A fitted model's guesses.

Calculations on cubic Ar(100) on rock-salt LuN(100), fit 2 with ML-r2SCAN+rVV10 with HSE06 band edges yield a valence offset (film less substrate) of -7.19 eV.
With ML-r2SCAN+rVV10 with HSE06 band edges, we obtain for tetragonal CuAlSe2(101) on cubic BaZrO3(110) a valence offset (film less substrate) of 2.75 eV.
With ML-r2SCAN+rVV10 with HSE06 band edges, we obtain for rhombohedral KHoS2(0001) on cubic BeS(111)B (remark: 4f levels left out) a valence offset (film less substrate) of 1.29 eV.
With ML-r2SCAN+rVV10 with HSE06 band edges, we obtain for Fd-3m MgAl2O4(100) on I-42m Cu2CdSiTe4(001) a valence offset (film less substrate) of -3.84 eV.
With ML-r2SCAN+rVV10 with HSE06 band edges, we obtain for trigonal La2O3(01-11) on trigonal SiO2(10-11), fit 2 a valence offset (film less substrate) of 1.92 eV.
With ML-r2SCAN+rVV10 with HSE06 band edges, we obtain for F-43m InAs(110) on Pm-3m Mg3NF3(100) a valence offset (film less substrate) of 2.13 eV.
With ML-r2SCAN+rVV10 with HSE06 band edges, we obtain for cubic ZnS(110) on cubic Th3P4(110) a valence offset (film less substrate) of -1.25 eV.
Calculations on P-4m2 InGaSb2(100) [zincblende (110)] on P4mm BaTiO3(110), fit 3 with ML-r2SCAN+rVV10 with HSE06 band edges yield a valence offset (film less substrate) of 3.22 eV.
Calculations on trigonal TiS2(0001) on trigonal SrGeTeO6(0001) with ML-r2SCAN+rVV10 with HSE06 band edges yield a valence offset (film less substrate) of 0.83 eV.
Calculations on rhombohedral BiI3(01-12) on cubic Si(100), fit 2 with ML-r2SCAN+rVV10 with HSE06 band edges yield a valence offset (film less substrate) of -1.10 eV.
With ML-r2SCAN+rVV10 with HSE06 band edges, we obtain for perovskite GdScO3(100) on monoclinic ZrS3(001) (remark: 4f levels left out) a valence offset (film less substrate) of -0.11 eV.
With ML-r2SCAN+rVV10 with HSE06 band edges, we obtain for cubic MgSe2(110) on cubic BP(110) a valence offset (film less substrate) of -0.69 eV.